Crystal	Space group	Functional	Remark	Estimated band gap [eV]
CaDy3CuGe2S9	P2	ML-HSE06	4f levels left out	2.5
CsAgPaCl6	P-31c	ML-HSE06	-	3.3
Tb3CuSnS7	P63	ML-HSE06+D3	4f levels left out	2.6
Ag₄Na₂PaS₈Sb	Pmn2₁	ML-HSE06	-	1.7
CsLaMo2O8	I-4	ML-HSE06	-	5.1
Na₂O₁₀Rb₂Ti₃Zn₂	C2/m	ML-HSE06	-	4.7
Ba₂ClF₇Ni₂	P2₁/m	ML-HSE06	-	5.7
Mn2CrSbO6	P4/nnc	ML-HSE06	-	2.8
B₂Co₂Ge₂MnSr	P2₁/m	ML-HSE06	-	0.0
S₃Se₂SnSr₄	Imm2	ML-HSE06	-	1.3
AgCsF₆Tl	C2	ML-HSE06	-	2.9
AgNa₂O₄Si	P4₂/m	ML-HSE06	-	2.1